Machine-learning estimates, not calculations

estimated r2SCAN+rVV10 run on Co(0001) on SiO2(111) (α-cristobalite structure) (remark: this method failed a lab check: a work of adhesion's change between two substrates) finished: separation work = 0.9 J m-2
estimated r2SCAN+rVV10 run on TaNi2(110) [I4/mmm] on a NbP(101) [I41md] substrate finished: ideal work of separation (W_sep) = 3.9 J m-2